These calculated values have been blurred a little, so none is exact

| crystal | space group | system | theory | remark | result |
|---|---|---|---|---|---|
| Si-I | - | Au on Si's site next to interstitial O | approximate HSE06 | - | pair binding energy (Au_Si(0) + O_i(0) → Au_Si–O_i(0)) 0.47 eV |
| zinc-blende GaAs | - | O on As's site next to Sn on Ga's site | approximate HSE06 | - | +2/0 level, VBM-referenced 0.17 eV |
| wurtzite GaN | P63mc | nearest-neighbour pair of As on the N sublattice and a single Li atom replacing Ga | approximate HSE06 | As_N–Li_Ga can rearrange into a lower defect | -1/-2 ionization level above the VBM 1.7 eV |
| rutile SnO2 | - | N on O's site next to interstitial H | approximate HSE06 | - | neutral complex dissociation energy 1.63 eV |
| rhombohedral LaAlO3 | - | vacancy on the lanthanum site beside substitutional magnesium on the aluminum sublattice | approximate HSE06 | the host may rearrange around Mg_Al–v_La(0) | charge-neutral pair binding energy 1.02 eV |
| Cu2O | Pn-3m | vacancy of Cu next to a vacancy of O | approximate HSE06 | the host may rearrange around v_Cu(0) | binding energy (Fermi level at the valence band's top) -0.23 eV |
| monoclinic HfO2 | P21/c | Ba_Hf substitution next to a Nb_Hf substitution | approximate HSE06 | - | energy of the -2/-3 transition above the valence band top 5.58 eV |
| rutile TiO2 | - | Al_Ti substitutional defect directly beside an extra H atom between lattice sites | approximate HSE06 | sensitive to the host's soft mode | +1/0 ionization level above the VBM -0.23 eV |
| beta-Si3N4 | P63/m | one B atom in place of a host Si atom as a nearest neighbour of one C atom in place of a host Si atom | approximate HSE06 | - | -1/-2 level relative to the VBM 4.28 eV |
| ZrO2 | P21/c | Ge substituting Zr and migrating via a Zr vacancy in charge state -4, monoclinic | approximate r2SCAN | - | migration barrier (along [0 0 1]) 3.02 eV |
| HfZrO4 | Pc | nearest-neighbor pair of a vacant O site and F at an O site, an ordered alloy | approximate HSE06 | - | charge-conserving binding energy for F_O(+1) + v_O(+2) → F_O–v_O(+3) -0.27 eV |
| 4H-SiC | - | nearest-neighbour pair of one N atom in place of a host C atom and substitutional P on the C site | approximate HSE06 | - | binding energy (positive if they attract) (between neutral defects) 0.74 eV |